Machine-learning estimates, not calculations

Calculations on Cmcm ScGe(001) on Cmcm V2B3(111) with ML-estimated r²SCAN+rVV10 yield a work of interfacial separation of 2.52 J m-2.
With ML-estimated r²SCAN+rVV10, we obtain for a film of BaSnO3 (100) [Pm-3m] on Mg3NF3 (100) [Pm-3m] a work of interfacial separation of 3.3 J m-2.
With ML-estimated r²SCAN+rVV10, we obtain for Fm-3m Ca(110) on I4/mmm Cs2HgO2(101) (remark: this method failed a lab check: work of separation) a work of interfacial separation of 0.77 J m-2.
With ML-estimated r²SCAN+rVV10, we obtain for the tetragonal zirconia-structured HfO2 (101)–Cu3Au (111) interface (remark: this method failed a lab check: a work of adhesion's change between two substrates) a work of separation (WoS) of 0.83 J m-2.
With ML-estimated r²SCAN+rVV10, we obtain for a film of HfSi2 (001) [Cmcm] on Sb2Te3 (0001) [R-3m] (remark: this method failed a lab check: work of separation) a work of interfacial separation of 0.66 J m-2.
Calculations on a film of Ir (100) [Fm-3m] on PdS2 (001) [Pbca] with ML-estimated r²SCAN+rVV10 (remark: this method failed a lab check: work of separation) yield a work of interfacial separation of 2.35 J m-2.
Calculations on a film of RbDyS2 (10-14) [R-3m] on AgAlTe2 (110) [I-42d] with ML-estimated r²SCAN+rVV10 yield a work of interfacial separation of 0.57 J m-2.
With ML-estimated r²SCAN+rVV10, we obtain for a film of IrO2 (100) [P42/mnm] on BaS (100) [Fm-3m] (remark: this method failed a lab check: work of separation) a work of interfacial separation of 1.35 J m-2.
Calculations on a film of YZn (100) [Pm-3m] on LiF (100) [Fm-3m] with ML-estimated r²SCAN+rVV10 (remark: this method failed a lab check: work of separation) yield a work of interfacial separation of 0.43 J m-2.
Calculations on a film of Mo2C (111) [Pbcn] on Li (100) [Im-3m] with ML-estimated r²SCAN+rVV10 yield a work of interfacial separation of 2.47 J m-2.
With ML-estimated r²SCAN+rVV10, we obtain for a film of YSi (001) [Cmcm] on NbN (100) [Fm-3m] a work of interfacial separation of 1.6 J m-2.
With ML-estimated r²SCAN+rVV10, we obtain for C2/m Pt3Si(110) on P212121 BaSiO3(001) (remark: this method failed a lab check: work of separation) a work of interfacial separation of 1.22 J m-2.
Calculations on the ZrSi (210)–Cd (0001) interface with ML-estimated r²SCAN+rVV10 (remark: this method has passed no lab check, and failed one on pairs that react) yield a work of separation (WoS) of 1.54 J m-2.
Calculations on P6/mmm MgB2(10-10) on I41/amd Sn(101) with ML-estimated r²SCAN+rVV10 yield a work of interfacial separation of 2.34 J m-2.
With ML-estimated r²SCAN+rVV10, we obtain for P4/nmm SnO(001) on R-3 YI3(0001) a work of interfacial separation of 0.2 J m-2.
Calculations on Fm-3m Rh(100) on Pnma La2TiO5(001) with ML-estimated r²SCAN+rVV10 (remark: this method failed a lab check: work of separation) yield a work of interfacial separation of 1.68 J m-2.